Estimated by a model fitted to DFT

{"compound": "NbAs(101)/Ba₂PCl(0001) interface", "method": "ML-r²SCAN+rVV10", "remark": "this method failed a lab check: work of separation", "work per unit area to separate the interface into two free surfaces [J m-2]": 0.84}
{"compound": "Pbcn W2C(101) on P63/mmc PdTe(10-11)", "method": "ML-r²SCAN+rVV10", "work per unit area to separate the interface into two free surfaces [J m-2]": 3.2}